ML-DFT-r2SCAN predicts that the (0001) surface of V2S [P-3m1] has a work function Φ of 5.03 eV. ML-r2SCAN+rVV10 with HSE06 band edges gives OsP2(101) on top of SrMg2Sb2(0001) a valence band discontinuity ΔEv (positive if higher in the film) of 0.02 eV. ML-HSE06+D3 predicts that HoIn7As24Se48 [Cm] (remark: 4f levels left out) has a predicted band gap of 1.24 eV. ML-r2SCAN+rVV10 predicts that RbThTe2Cl [P2_1/m] has an electron effective mass m* of 1.26 m_0.